According to ML-r2SCAN, an YNiB3(131) slab (space group #65) has a work function Φ of 3.7 eV.
At the ML-r²SCAN+rVV10 level, a Tl5Mg2Te5(101) slab (space group #12) shows a work function Φ of 4.7 eV.
At the ML-r2SCAN level, an Ag6ZnGa2(131) slab (space group #12) shows a work function Φ of 4.5 eV.
According to ML-r2SCAN, a Sr2Ca6Zn5FeAg7(311) slab (space group #225) has a work function Φ of 2.8 eV.